# Surrogate-model predictions for possibly hypothetical materials

AuSeTl (P2/c) was studied in ML-r2SCAN+rVV10 (remark: without LO-TO splitting), where its maximum zone-center phonon frequency (no LO-TO splitting) equals 206 cm^-1.